At the ML-r2SCAN meta-GGA level, Co2RhBi3 [P63/mcm, no. 193] shows a compression modulus of 92 GPa.

At the ML-r2SCAN with HSE06's shift level, a-Si0.58Ge0.42O0.878N0.748 (remark: a learned potential made the glass; this method failed a lab check) shows a predicted E_Tauc of 4.1 eV.

At the ML-r2SCAN with HSE06's shift level, a-(SiO2)0.85(ZrO2)0.15 (remark: a learned potential made the glass; this method failed a lab check) shows a predicted E_Tauc of 6.1 eV.

At the ML-r2SCAN meta-GGA level, a single Rh ↔ Mg site swap in MgRh2O4 [Fd-3m, no. 227] (charge: 0) shows a close anti-site pair energy of 2.0 eV.